Estimated by a model fitted to DFT

Crystal; Symmetry; System; Functional; Result
4H-SiC; -; Hf_C–O_Si complex; ML-HSE06; binding energy (positive if they attract) (Hf_C(+1) + O_Si(+1) → Hf_C–O_Si(+2)) 2.83 eV
low quartz (SiO₂); -; B_Si–Oᵢ complex; ML-estimated HSE06; binding energy (positive if they attract) (B_Si(0) + O_i(0) → B_Si–O_i(0)) 1.99 eV
α-Al₂O₃; R3̄c; Cd_Al–v_Al complex; ML-predicted HSE06; binding energy (positive if they attract) (Cd_Al(-1) + v_Al(0) → Cd_Al–v_Al(-1)) 0.53 eV
rutile GeO₂; -; In_Ge–S_O complex; estimated HSE06; binding energy (positive if they attract) (between neutral defects) 1.15 eV
C; Fd-3m; Zn on C's site next to interstitial Cr; ML-predicted HSE06; binding energy (positive if they attract) (Fermi level at the conduction band's bottom) 1.83 eV
ZnGaInO₄; P2/m; Ge_Ga–Zn_Ga complex, ordered alloy; ML-estimated HSE06; binding energy (positive if they attract) (Fermi level at mid-gap) 0.49 eV
wurtzite AlN; -; Feᵢ–Hᵢ complex; ML-HSE06; binding energy (positive if they attract) (Fe_i(+2) + H_i(+1) → Fe_i–H_i(+3)) -0.89 eV
diamond cubic Si; Fd3̄m; Cu_Si–Oᵢ complex; estimated HSE06; binding energy (positive if they attract) (Fermi level at mid-gap) 0.6 eV
tungstenite (WS₂); P6₃/mmc; Se_S–Liᵢ complex; ML-HSE06; binding energy (positive if they attract) (Se_S(0) + Li_i(+1) → Se_S–Li_i(+1)) -0.09 eV
β-Si₃N₄; -; Hf_Si–Li_Si complex; estimated HSE06; binding energy (positive if they attract) (Hf_Si(0) + Li_Si(-1) → Hf_Si–Li_Si(-1)) 0.81 eV
monoclinic HfO₂; P2₁/c; Re_Hf–W_Hf complex; surrogate HSE06; binding energy (positive if they attract) (Re_Hf(+1) + W_Hf(0) → Re_Hf–W_Hf(+1)) 0.12 eV
zinc-blende CdTe; F4̄3m; C_Te–v_Te complex; estimated HSE06; binding energy (positive if they attract) (C_Te(-2) + v_Te(0) → C_Te–v_Te(-2)) 0.39 eV
ZrHfO₄; Pc; Na_Zr–Se_O complex, ordered alloy; surrogate HSE06; binding energy (positive if they attract) (Na_Zr(-1) + Se_O(+2) → Na_Zr–Se_O(+1)) 3.18 eV
CuAu-type GaInAs₂; -; Be_In–Liᵢ complex, ordered alloy; ML-estimated HSE06; binding energy (positive if they attract) (between neutral defects) 0.92 eV
molybdenite (MoS₂); P6₃/mmc; Ta_Mo–Ti_Mo complex; ML-HSE06; binding energy (positive if they attract) (Ta_Mo(-1) + Ti_Mo(-1) → Ta_Mo–Ti_Mo(-2)) -0.48 eV
rutile SnO₂; -; In_Sn–Y_Sn complex; estimated HSE06; binding energy (positive if they attract) (between neutral defects) 0.72 eV
zinc-blende GaP; F-43m; As on P's site next to Mo on Ga's site; estimated HSE06; binding energy (positive if they attract) (As_P(0) + Mo_Ga(+1) → As_P–Mo_Ga(+1)) 0.24 eV
Si₂N₂O; Cmc2₁; Ti_Si–Zr_Si complex; estimated HSE06; binding energy (positive if they attract) (Fermi level at the valence band's top) 0.26 eV
zinc-blende GaAs; F-43m; Cu on Ga's site next to Mg on Ga's site; estimated HSE06; binding energy (positive if they attract) (Cu_Ga(-1) + Mg_Ga(-1) → Cu_Ga–Mg_Ga(-2)) -0.18 eV
bixbyite In2O3; Ia-3; Ti on In's site next to interstitial Na; ML-HSE06; binding energy (positive if they attract) (Fermi level at the conduction band's bottom) -0.21 eV
monoclinic ZrO2; P21/c; C on O's site next to Li on Zr's site; estimated HSE06; binding energy (positive if they attract) (C_O(+4) + Li_Zr(-3) → C_O–Li_Zr(+1)) 4.44 eV
wurtzite BeO; -; Fe_Be–Cᵢ complex; surrogate HSE06; binding energy (positive if they attract) (between neutral defects) 1.64 eV
A-La₂O₃; -; Ge_La–Naᵢ complex; ML-predicted HSE06; binding energy (positive if they attract) (Ge_La(+1) + Na_i(+1) → Ge_La–Na_i(+2)) 0.41 eV
tetragonal TiSrO₃; -; C_Sr–Si_Sr complex; estimated HSE06; binding energy (positive if they attract) (C_Sr(+2) + Si_Sr(+2) → C_Sr–Si_Sr(+4)) 0.71 eV